Compound	Symmetry	System	Functional	Remark	ΔE_f(q = +1) with the Fermi energy at the VBM [eV]
HgMg2O3	Cc, no. 9	missing Mg atom, at the defect's most favorable μ limit	ML-r2SCAN+rVV10 with HSE06 band edges	further charges may be stable	3.1
ZrSnSi2O7	C2	Ge on Zr's site, in the growth that favours it most	ML-r2SCAN with HSE06 band edges	further charges may be stable	0.4
CdSr2As2	Cmc21, no. 36	interstitial H atom, at the defect's most favorable μ limit	ML-r2SCAN+rVV10 with HSE06 band edges	further charges may be stable	0.7
CrBON	P21, no. 4	C atom occupying an O lattice site, at the defect's most favorable μ limit	ML-r2SCAN with HSE06 band edges	further charges may be stable	2.2
GeAsSe	Pnna	F on Se's site, in the growth that favours it most	ML-r2SCAN+rVV10 with HSE06 band edges	further charges may be stable	0.2
Pd2CaO5	P-1, no. 2	Se atom occupying an O lattice site, at the defect's most favorable μ limit	ML-r2SCAN with HSE06 band edges	further charges may be stable	2.4
Sr4Ni3O10	Pbca	O vacancy, in the growth that favours it most	ML-r2SCAN with HSE06 band edges	further charges may be stable	-0.5
AlAs	P63mc, no. 186	Cr atom occupying an Al lattice site, at the defect's most favorable μ limit	ML-r2SCAN with HSE06 band edges	further charges may be stable	0.9
ordered Mg0.75Hg0.25Se	P-43m, no. 215	Te atom occupying a Se lattice site, at the defect's most favorable μ limit	ML-r2SCAN+rVV10 with HSE06 band edges	further charges may be stable	0.4
MoErO4Cl	C2/m, no. 12	C atom occupying an O lattice site, at the defect's most favorable μ limit	ML-r2SCAN with HSE06 band edges	further charges may be stable	3.3
TiCaN2	P4/nmm, no. 129	missing N atom, at the defect's most favorable μ limit	ML-r2SCAN with HSE06 band edges	further charges may be stable	-1.1
CoPSe	P213, no. 198	Cl atom occupying a Se lattice site, at the defect's most favorable μ limit	ML-r2SCAN with HSE06 band edges	further charges may be stable	0.5
ordered Mg1.5Cd3.5Si2Te4Se5	Ima2, no. 46	N atom occupying a Te lattice site, at the defect's most favorable μ limit	ML-r2SCAN+rVV10 with HSE06 band edges	further charges may be stable	3.9
ordered Hg0.25Cd0.75S	P21/m, no. 11	interstitial H atom, at the defect's most favorable μ limit	ML-r2SCAN+rVV10 with HSE06 band edges	further charges may be stable	0.0
GaRbS2	I-42d, no. 122	Rb interstitial, at the defect's most favorable μ limit	ML-r2SCAN+rVV10 with HSE06 band edges	further charges may be stable	0.0
PtScSb	F-43m, no. 216	Te atom occupying a Sb lattice site, at the defect's most favorable μ limit	ML-r2SCAN with HSE06 band edges	further charges may be stable	0.3